Task: estimate the ML-r²SCAN+rVV10 result for melt-quenched amorphous Ge10In11Se79 (remark: a learned potential made the glass).
Answer: density ρ 4.59 g/cm3

Q: What does ML-r²SCAN+rVV10 give for vanadium(110)/palladium silicide (10−11) (Fe2P type) (remark: this method failed a lab check)?
A: The W_sep is 3.85 J/m2.

Q: What does ML-r²SCAN+rVV10 give for single-layer zirconium diselenide contacted by zinc(10-10)?
A: The W_ad (unrelaxed) is 0.49 J/m2.

Task: estimate the ML-HSE result for Sr2Li8PuSnS11 (space group Pna21).
Answer: estimated energy band gap 1.51 eV

Q: What does ML-r²SCAN+rVV10 give for melt-quenched amorphous Si0.9Al0.1OxNy (N/(N+O) = 0.09) (remark: a learned potential made the glass)?
A: The energy of formation ΔE_f is -2.77 eV atom⁻¹.

Task: estimate the ML-r²SCAN result for VTaCu6Se8 (space group P-4m2, #115).
Answer: r2SCAN-BTE orientationally averaged lattice thermal conductivity at 300 K in the isotopically pure limit 5.4 W m⁻¹ K⁻¹

Task: estimate the ML-r²SCAN result for Al2PtO4 (space group Imma, #74).
Answer: E_f -2.36 eV atom⁻¹

Q: What does ML-r²SCAN give for a-ZrO2 with a crystalline HfZrN2 metal gate (remark: a learned potential made the glass; this method failed a lab check)?
A: The EWF is 3.63 eV.